ML-DFT (r2SCAN) gives the neutral Se vacancy (V(Se)) in cubic Rb3SbSe3 in P213 (Se-rich) a formation enthalpy of 2.36 eV.
ML-r2SCAN+rVV10 with HSE06 band edges gives wurtz-stannite Cu2ZnSiS4(010) covered by triclinic Ca2V2O7(001) a valence band offset ΔEv (positive if lower in Cu2ZnSiS4) of -2.73 eV.
ML-DFT (r2SCAN) predicts that monoclinic Li2Pb(SeO4)2·2H2O in P21/c has an effective mass of a hole (m*h) of 3.9 m₀.
ML-DFT (r2SCAN) gives tetragonal In2Mg5Rh in I4/mmm a G of 25.5 GPa.
ML-r2SCAN with HSE06 band edges predicts that the Zn vacancy (V(Zn)) in tetragonal GeO6TeZn in P42nm (in the growth that favours it most) (remark: further charges may be stable) has a formation energy for EF in the middle of the band gap of 3.96 eV.
ML-DFT (r2SCAN) predicts that the (103) surface of tetragonal Al8GeLa2Si4Sr in P4/mmm has a WF of 3.85 eV.
ML-hybrid DFT (HSE06) predicts that monoclinic BCN5Sc3 in P2/m has an estimated electronic band gap of 0.42 eV.
ML-r2SCAN+rVV10 predicts that amorphous In31Te69 (remark: a learned potential made the glass) has an E-modulus of 24.1 GPa.
ML-r2SCAN+rVV10 predicts that CuZn(110)/TiS3 monolayer has an ideal work of separation (unrelaxed) of 0.67 J/m2.
ML-DFT (r2SCAN) predicts that hexagonal InSe2Zr3 in P63/mmc has an electrical resistivity at 300 K of 81 μΩ·cm.
ML-DFT (r2SCAN) gives the (101) surface of tetragonal AlCu3Ir6Li4Rh2 in I4/mmm a WF of 3.99 eV.
ML-r2SCAN with HSE06 band edges gives substitutional O on the P site (O(P)) in tetragonal Cd2GeP4Si in I-4 (in the growth that favours it most) (remark: further charges may be stable) a formation energy for EF in the middle of the band gap of 2.24 eV.